Estimates, from a fitted model

For each compound: ML-estimated fundamental gap [eV]; ML-estimated heat of formation [eV/atom]; ML-estimated melting point [kelvin]; ML-estimated linear thermal expansion coefficient [10⁻⁶/K]; ML-estimated modulus of compression [GPa]
Cs₀.₂Rb₀.₈SnI₃ = 1.56, -0.98, 640, 33.0, 13
NaY₀.₁₅Tb₀.₈₅S₂ = 3.65, -2.09, 1800, 17.1, 47
GdBa₃C₃BrO₁₀ = 5.46, -2.67, 1500, 18.0, 63
Fe₄Ag₃EuO₁₂ (Im3̄, No. 204) = 0.13, -1.33, 1400, 9.7, 180
Er₉Ce₁₀S₂₇ (C2/m, No. 12) = 1.26, -2.37, 2000, 12.6, 80
FeMn₂CaGe₂O₈ = 2.81, -2.17, 1600, 8.7, 120
K₄.₉₇Rb₀.₀₃In₃F₁₄ = 7.09, -2.94, 1100, 26.2, 32
Ag2SrSnS4 = 1.59, -0.86, 1200, 14.8, 40